ML estimates for possibly hypothetical materials

ordered Ga0.5In0.5Sr2 [#12] by ML-r²SCAN => reflectance (633 nm) 64.2 %
Sc2Al4O9 [#55] by ML-r²SCAN => reflectance below the gap 0.093
MgAl2SiO6 [#5], 300 K by ML-r²SCAN => median lifetime (heat carriers) 9.0 ps
Ba2Zr6GaCl17 [#87] by ML-r2SCAN+rVV10 => estimated least direct gap 1.29 eV
Y2Fe2B [#166] by ML-r²SCAN => cohesive energy 4.85 eV/atom
NOF3 [Pc] by ML-r2SCAN+rVV10 => vibrational free energy (1000 K) -258 meV/atom
Rb3Au3Zn4 [P21/m] by ML-r²SCAN => interband ε2 (2 eV) 10.2
ZrAg4 [#225] by ML-r²SCAN => reflectance (633 nm) 57.9 %
MnTlAlF6 [#149] by ML-r2SCAN+U shifted to the HSE06 gap => refractive index at 589 nm (along c) 1.52
Ag2GeSe2O [#36] by ML-r²SCAN => hole mass (along c) 1.32 m_e
AgScSnS4 [#74] by ML-r2SCAN+rVV10 and r2SCAN => mean longitudinal polar phonon 35.1 meV
MgCu4Li2 [#140] by ML-r²SCAN => absorption of a small sphere in water (400 to 700 nm) 26.7 μm²/μm³